Surrogate-model predictions (not simulated directly).

[ML-RPBE] tetragonal Ba10U3In3Ga2I26 (space group I-4m2, No. 119), (001) facet: energy of nitrogen adsorption with the revised Perdew–Burke–Ernzerhof (RPBE) functional = 0.41 eV
[ML-HSE06 + SOC] In0.25Ga0.75As0.5625Sb0.4375/AlP heterostructure (substrate: Al0.375Ga0.625P(110)) (remark: this method failed a lab check): valence band offset (In0.25Ga0.75As0.5625Sb0.4375 relative to AlP) = 2.05 eV
[ML-r²SCAN] orthorhombic Sc3CoAg (space group Fmmm, No. 69): formation energy = -0.16 eV atom⁻¹
[ML-HSE] Sb3AsTe6 (space group R3m), As on Te's site (remark: further charges may be stable): (+/0) thermodynamic transition level above the valence band edge = 0.04 eV
[ML-r2SCAN+rVV10] triclinic C12H26Br2CaP6O8 (space group P-1, No. 2): modulus of elasticity in shear = 5.9 GPa
[ML-r2SCAN+rVV10 with HSE06 band edges] trigonal Ba3MgNb2O9 (11-20) grown on tetragonal AgAlTe2 (101): valence band offset (Ba3MgNb2O9 relative to AgAlTe2) = -2.99 eV
[ML-r²SCAN] Sc3InSi (space group Pm-3m), neutral Si vacancy, Si-rich: formation enthalpy = 3.14 eV
[ML-HSE] tetragonal Ba3Mo2O7 (space group I4/mmm, No. 139): formation energy = -2.52 eV atom⁻¹
[ML-r²SCAN] Ti2Cu3Ga (space group P63/mmc), (20-23) surface: surface energy σ = 1.96 J m⁻²
[ML-r²SCAN] CdCaF4 (space group C2/m) (remark: without LO-TO splitting): highest optical phonon frequency at Γ = 427 cm^-1
[ML-r2SCAN with HSE06's shift] non-crystalline Se43Te38P19 (remark: a learned potential made the glass; this method failed a lab check): estimated optical band gap (Tauc) = 0.89 eV
[ML-r²SCAN] MgW2CN2 (space group R-3m): estimated E_g = 0.00 eV
[ML-r2SCAN with HSE06 band edges] Au/AlN (10-10) contact (remark: this method failed a lab check): E_c − E_F at the interface = 3.22 eV
[ML-r2SCAN+rVV10 with HSE06 band edges] tetragonal PbTiO3 (100) grown on tetragonal NdSF (001) (remark: 4f levels left out): valence band offset (PbTiO3 relative to NdSF) = 0.62 eV
[ML-r2SCAN+rVV10] non-crystalline Ga2O3-SiO2 (molar ratio 41.8:58.2) (remark: a learned potential made the glass): ΔE_form = -2.38 eV atom⁻¹
[ML-r²SCAN] tetragonal Y2In9Ga21Ag (space group I4/mmm, No. 139): estimated E_g = 0.00 eV
[ML-r2SCAN+rVV10] amorphous Ge36Mo27Ta25Hf12 oxide (remark: a learned potential made the glass): E = 59 GPa
[ML-r²SCAN] monoclinic Si3Te5S (space group P21/c, No. 14) (remark: without LO-TO splitting): highest optical phonon frequency at Γ = 506 cm^-1
[ML-r2SCAN+rVV10] rhombohedral Sn3As2S8 (space group R-3c, No. 167): electron effective mass m* = 0.76 m_0
[ML-r²SCAN] Nb3Sb gate on amorphous ZrO2 (remark: a learned potential made the glass; this method failed a lab check): EWF = 4.05 eV
[ML-r²SCAN] Ca4MgSc4ZnHg4 (space group P21/m): formation energy = -0.38 eV atom⁻¹
[ML-r2SCAN+rVV10] orthorhombic Er5H5Se3S2O5 (space group P212121, No. 19) (remark: 4f levels left out): estimated E_g = 2.77 eV
[ML-r2SCAN+rVV10] cubic SrPd2 (100)/cubic ScN (100) stack (remark: this method failed a lab check): work of separation per unit area = 1.42 J m⁻²
[ML-r²SCAN] orthorhombic Na2AgRuF8 (space group Cmmm, No. 65): estimated E_g = 0.32 eV